Output of a DFT surrogate for known or invented materials.

ML-r2SCAN+U run on cubic Mn1 O12 Sr4 Ti3 in Im-3m finished: distance to the next valence band of its spin = 0.00 eV